Estimated by a model fitted to DFT

formula	method	remark	work of separation [J/m²]
Cmcm ScSi(010) on P4/mmm PdHg(111)	ML-predicted r²SCAN+rVV10	-	3
I4/mmm Mn2Au(110) on I4/mmm ZrH2(112)	ML-predicted r²SCAN+rVV10	-	2.2
tetragonal CoGa<sub>3</sub>(100)/fcc Au(100)	ML-predicted r²SCAN+rVV10	-	2.5
P42/mnm GeO2(110) on I-42d CuInS2(101)	ML-predicted r²SCAN+rVV10	-	1.1
cubic LaRu<sub>2</sub>(111)/hexagonal La<sub>10</sub>Si<sub>8</sub>O<sub>3</sub>(10-10)	ML-predicted r²SCAN+rVV10	-	2.3
orthorhombic RuB<sub>2</sub>(110)/hexagonal Nb<sub>4</sub>AlC<sub>3</sub>(0001)	ML-predicted r²SCAN+rVV10	-	5.2
cubic LaPb<sub>3</sub>(111)/tetragonal LuVO<sub>4</sub>(100)	ML-predicted r²SCAN+rVV10	this method failed a lab check: work of separation	0.9
Fm-3m ZrC(100) on Ccce AuSn4(010)	ML-predicted r²SCAN+rVV10	-	1.7
Fm-3m ScS(100) on Pnma Cr3C2(001)	ML-predicted r²SCAN+rVV10	-	2.2
Al(001) on TiSi-ended Ti5Si3(10−11) (Mn5Si3 structure)	ML-predicted r²SCAN+rVV10	this method has passed no lab check, and failed one on pairs that react	2.8
tetragonal Mo<sub>3</sub>B<sub>2</sub>(100)/rhombohedral CuGaO<sub>2</sub>(01-12)	ML-predicted r²SCAN+rVV10	this method failed a lab check: work of separation	1.8
orthorhombic ZrSi(111)/rhombohedral LaCuO<sub>3</sub>(11-20)	ML-predicted r²SCAN+rVV10	-	3.4